To the reader: each result here is what a machine-learned model estimates the named functional would give, not a calculation or measurement. Some random noise has been added.

The E_bind (isolated defects minus complex) for neutral defects that surrogate DFT-HSE06 assigns to the sodium-chlorine pair (Na_i–Cl_Se) in 2H-WSe2 is about 0.9 eV.
Modelling interstitial Mo next to interstitial Ti in hexagonal La2O3 (P-3m1) with surrogate DFT-HSE06, one finds that the binding energy (positive if they attract) (between neutral defects) is 1.5 eV.
In this work, the binding energy (positive if they attract) (between neutral defects) for Mn on Ga's site next to interstitial Zn in zinc-blende GaSb (F-43m) at the surrogate DFT-HSE06 level is about 1.4 eV.
The surrogate DFT-HSE06 prediction for the binding energy (neutral defects, positive = bound) of the Zr<sub>i</sub>–S<sub>i</sub> pair in cadmium telluride (CdTe) is 3.3 eV.
Question: For Cl on S's site next to Mg on Mo's site in 2H-MoS2 (P63/mmc), what is the pair binding energy (energy cost of separating the pair) for neutral pair from neutral constituents in surrogate DFT-HSE06? Answer: about 1.8 eV.
For the binding energy (positive if they attract) (between neutral defects) of the Li–F complex ($\mathrm{Li_{i}}$–$\mathrm{F_{N}}$) in BN (boron nitride) (F$\bar{4}$3m, No. 216), surrogate DFT-HSE06 yields about 1.7 eV.
The surrogate DFT-HSE06 prediction for the binding energy (positive if they attract) (between neutral defects) of a pair made of Cu on the Ce site and Be on the Ce site in fluorite ceria is 0.61 eV.
Question: For the complex formed by an O-site vacancy and a Nb-on-Y substitution in cubic Y2O3 (Ia-3), what is the pairing energy for neutral defects (positive means attraction) in surrogate DFT-HSE06? Answer: 0.4 eV.
Within the surrogate DFT-HSE06 approximation, the binding energy (positive if they attract) (between neutral defects) for the Te_O–Pd_i complex in monoclinic zirconium dioxide (P21/c, monoclinic) takes the value about 1.0 eV.
The surrogate DFT-HSE06 binding energy (positive if they attract) (between neutral defects) for Liᵢ-As_N in β-Si₃N₄ is 0.3 eV.
Based on surrogate DFT-HSE06, the binding energy of the complex for neutral pair from neutral constituents (energy cost of separating the pair) for the Ta_{Zr}–Fe_{i} complex in HfZrO4 (#7, ordered alloy) is estimated at 0.42 eV.
As for F(S)-O(S) in cubic zinc sulfide, the pair binding energy (> 0 is attractive) for neutral pair from neutral constituents with surrogate DFT-HSE06 comes out at 0.88 eV.
The surrogate DFT-HSE06 value of the binding energy (neutral pair relative to its separate neutral parts, positive if bound) for the nearest-neighbour pair of an adsorbed Li atom and the F-on-S substitution in 1L-MoS2 is 1.37 eV.
Property: pairing energy (neutral defects, isolated defects minus complex); system: Cr in an interstitial position next to Ni in an interstitial position in beta-Ga2O3; surrogate DFT-HSE06 value: 1.2 eV.
The value we adopt for the surrogate DFT-HSE06 binding energy Eb (neutral pair from neutral constituents, energy cost of separating the pair) of the complex formed by substitutional Fe on the Zr site and substitutional Cr on the Zr site (Fe_{Zr}–Cr_{Zr}) in HfO4Zr (Pc, monoclinic, ordered arrangement of the alloy atoms) is 1.3 eV.
Within surrogate DFT-HSE06, the binding energy (neutral defects, energy released on pairing) for the silver-molybdenum pair (Ag_In–Mo_i) in bixbyite indium oxide (No. 206) comes to about 3.91 eV.
